# Values estimated by a neural network (not first-principles results)

Compound & Space group & Theory & Remark & Estimated least direct gap [eV] \\
\hline
Au$_4$NiO$_8$Pb & I4$_1$/amd & ML-HSE06+D3 & - & 2.09 \\
Hf3Th3Sb2O17 & P-1 & ML-HSE06 hybrid DFT & - & 5.15 \\
CsIO$_6$Sr & P312 & ML-HSE06 hybrid DFT & - & 4.09 \\
C$_{34}$H$_{20}$CdO$_8$ & P-1 & ML-HSE06 hybrid DFT & - & 3.16 \\
BBi$_2$LiLu$_2$O$_9$ & P2 & ML-r2SCAN meta-GGA & - & 1.37 \\
Ge$_4$KO$_8$ & C2/m & ML-HSE06 hybrid DFT & - & 2.68 \\
Al$_5$LiS$_8$ & C2/c & ML-HSE06 hybrid DFT & - & 3.04 \\
Ag$_2$NpO$_4$Rb & P2/m & ML-r²SCAN+U & - & 1.42 \\
Al$_4$AsNa$_3$P$_2$Sb$_2$ & Pc & ML-r²SCAN+rVV10 & - & 1.55 \\
Ag$_4$MgS$_4$Sr & P-3m1 & ML-HSE06 hybrid DFT & - & 1.62 \\
Mg3Te2Br2 & C2/m & ML-HSE06 hybrid DFT & - & 2.85 \\
C$_8$H$_{12}$IN$_3$ & P-1 & ML-HSE06 hybrid DFT & - & 4.57 \\
CaMg$_3$N$_4$Ti & Cm & ML-HSE06 hybrid DFT & - & 3.51 \\
BFMg$_2$O$_3$ & Pnma & ML-r2SCAN meta-GGA & - & 5.34 \\
Br$_{10}$Er$_6$Hf & P-1 & ML-r²SCAN+rVV10 & 4f levels left out & 0.64 \\
Rb$_2$Sr$_2$Te$_3$ & R-3m & ML-vdW-DF-cx & - & 2.14 \\
Br$_2$I$_2$Np & P2/m & ML-HSE06 hybrid DFT & - & 1.77 \\
CoO$_5$Sr$_3$ & I4/mmm & ML-r2SCAN meta-GGA & - & 0.66 \\
CaYVFe2I13 & C2/m & ML-r²SCAN+U+rVV10 & - & 0.99 \\
Rb2SnAs2 & Ibam & ML-r²SCANh & - & 1.92 \\
In$_2$K$_3$Te$_4$ & P-1 & ML-r2SCAN meta-GGA & - & 1.66 \\
V4W2O13 & P1 & ML-HSE06 hybrid DFT & - & 1.66 \\
GeLi$_2$O$_6$W & R3 & ML-HSE06 hybrid DFT & - & 4.53 \\
FHfO$_8$Ra$_3$ScZr & Imma & ML-HSE06 hybrid DFT & - & 4.86 \\